Estimated by a model fitted to DFT

Task: estimate the ML-predicted r²SCAN+rVV10 result for ScAl3(100)/Zn(0001).
Answer: work of separation 1.7 J/m²

Q: What does ML-predicted r²SCAN+rVV10 give for Fe(110)/Sc2O2S(0001) (remark: this method failed a lab check: work of separation)?
A: The work of separation is 1.5 J/m².